Estimated by a model fitted to DFT

When Nb migration by the vacancy mechanism in ZnO (space group P63mc) (wurtzite, on Zn's site, paired with a vacancy of Zn, charge -2) is calculated with ML-predicted r2SCAN, the kinetic barrier to long-range diffusion is 1.35 eV.
We ran estimated r2SCAN on In on the C site paired with a C vacancy, q = -2 in 4H-SiC and found that its diffusion barrier is 4.63 eV.
We ran ML-r2SCAN on Cr_i(+4) in GaN (wurtzite) and found that its migration barrier is 1.86 eV.
When vacancy-mediated B_Nb (V_Nb partner) in Nb (space group Im-3m) (bcc) is calculated with ML-estimated r2SCAN, the migration barrier is 1.17 eV.
We ran surrogate r2SCAN on the Ca interstitial, q = +2 in bulk 2H-WS2 and found that its migration enthalpy is 1.41 eV.
When mobile interstitial Se in the 0 charge state in La2O3 (hexagonal) is calculated with ML-estimated r2SCAN, the long-range migration barrier is 0.79 eV.
We ran estimated r2SCAN on mobile interstitial Fe in charge state +1 in LiTaO3 (rhombohedral) and found that its kinetic barrier to long-range diffusion is 1.32 eV.
We ran estimated r2SCAN on Cu(C) diffusing via V(C) in rock-salt TaC and found that its long-range migration barrier is 3.79 eV.